These calculated values have been blurred a little, so none is exact.

The approximate r2SCAN+rVV10 with HSE06 band edges data give the n-type Schottky barrier for a cubic Th(110)/monoclinic BiSe2(100) Schottky contact (remark: this method failed a lab check: a barrier's change between two metals on one substrate) as 0.20 eV.
For monolayer TiS3 on W(110) (remark: the sheet didn't stay whole; this method failed a lab check: a barrier's change between two contacts, against spectra), the approximate r2SCAN+rVV10 with HSE06 band edges n-type Schottky barrier is about 0.41 eV.
Next is the interface between TaSi2 and 6H-SiC(0001) (remark: this method failed its lab check), where approximate r2SCAN with HSE06 band edges puts the n-type Schottky barrier at 1.6 eV.
Method: approximate r2SCAN with HSE06 band edges; property: n-type Schottky barrier; structure: the interface between Mo2B and AlSb(001) (remark: this method failed its lab check); value: about 0.76 eV.
The n-type Schottky barrier obtained with approximate r2SCAN with HSE06 band edges for the interface between Ti and AlGaN2(10-10) (remark: this method failed its lab check) is 2.00 eV.
The approximate r2SCAN+rVV10 with HSE06 band edges data give the n-type Schottky barrier for a trigonal Co2AlSi2(0001)/cubic Si(111) Schottky contact (remark: this method failed a lab check: a barrier's change between two metals on one substrate) as about 0.3 eV.
Using approximate r2SCAN+rVV10 with HSE06 band edges, we find that the n-type Schottky barrier for a cubic Mo(110)/tetragonal CuGaS2(101) Schottky contact (remark: this method failed a lab check: a barrier's change between two metals on one substrate) is 0.8 eV.
